Zr3Nb2InZn2Al in Amm2 by ML-r2SCAN (remark: probably metallic, and in good metals electrons carry most of the heat) → minimum lattice contribution to the thermal conductivity 0.86 W/m·K
La2CuGe2 in C2/m by ML-r2SCAN → figure of merit ρλ along the optimal transport axis 59.3 ×10⁻¹⁶ Ω m²
RhSi4Al in I4/mcm by ML-r2SCAN → average imaginary part of the interband relative permittivity (800–2500 nm) 24.5
LaCu3Ge2 in I4/mmm by ML-r2SCAN → DOS at the Fermi level 0.322 per eV per atom
Mg2Au4Zn in C2/m by ML-r2SCAN → reflectivity (550 nm) 76.1 %
V12PdGa3 in Pmmm by ML-r2SCAN → ρ0 × λ 19.8 ×10⁻¹⁶ Ω m²
TaV2N in Cmcm by ML-r2SCAN → bulk modulus −V(∂P/∂V) 271 GPa
Au3AgSb2 in I4/mmm, neutral Ag vacancy by ML-r2SCAN → vacancy-induced change in total magnetic moment 0.002 μ_B
Ag2ZnSiSe4 in I-4, Se vacancy, in the growth regime where the defect forms most readily by ML-r2SCAN with HSE06 band edges (remark: further charges may be stable) → formation energy at the VBM for charge state +2 0.82 eV
Sc7Ti9AlFeO27 in P-1 by ML-r2SCAN+U and HSE06 → maximum IR mode intensity 4433 km/mol
V12Rh3Pt in Pmmm by ML-r2SCAN → elastic constant C33 409 GPa
Al(001) on Nb2O5(100) (B-type pentoxide structure) by ML-r2SCAN+rVV10 (remark: this method failed a lab check) → contact angle θ 86 degrees
Sr2IrO4 in I41/acd by ML-r2SCAN+rVV10 → Pugh's ratio B/G 2.63
ScUInTc2 in P4/mbm by ML-r2SCAN → elastic constant C66 48.2 GPa
PaClTe2 in R3m by ML-r2SCAN+rVV10 → cohesive energy 4.54 eV/atom
Sr2Ir2Sn in Immm by ML-r2SCAN → absorptance averaged over the solar spectrum in the opaque limit 50.5 %
Zr7In2NiN4 in Cmmm by ML-r2SCAN → lightness in the CIE L*a*b* color space 77.8
Zr4AuP in P4/mcc by ML-r2SCAN → bandwidth of hyperbolic dispersion 0.000 eV
C28H32MnN10O8 in P-1 by ML-r2SCAN+rVV10 shifted to the HSE06 gap → RI at 589 nm 1.73
BaLa2O4 in Cmce by ML-HSE06 → estimated band gap with SOC 4.22 eV
NaAu9Zn3 in C2/m by ML-r2SCAN → absorption cross section per unit volume of a small sphere in water from 700 to 1350 nm 2.39 μm²/μm³
Ta3Ge2Pt10Rh in Pbam by ML-r2SCAN → lowest plasmon energy ħω_pl 16.7 eV
Na3Mo(PSe4)2 in P-3m1 by ML-r2SCAN+U → estimated minimum direct energy gap 1.24 eV
AgSbS2 in C2/m by an ML model of an independent-particle absorption spectrum (r2SCAN, shifted to HSE06's gap) → RI at 589 nm 3.76